Machine-learning estimates, not calculations

α-quartz silica, carbon interstitial migration, q=-2 by ML-r²SCAN → migration barrier 1.73 eV
IGZO in No. 10, Cd_{Zn}-Na_{Zn} pair, ordered alloy by ML-estimated HSE06 → association energy for Cd_{Zn}× + Na_{Zn}× -> (Cd_{Zn}-Na_{Zn})× (> 0 is attractive) 0.22 eV
cubic boron nitride, boron-site niobium complexed with the vanadium interstitial by ML-estimated HSE06 → association energy for Nb_{B}•• + vanadium_{i}•• -> (Nb_{B}-vanadium_{i})•••• (> 0 is attractive) -1.44 eV
4H-silicon carbide in No. 186, Ti_{C}-O_{i} pair by ML-estimated HSE06 (remark: shallow levels aren't counted) → (0/−2) level relative to the valence band maximum 2.51 eV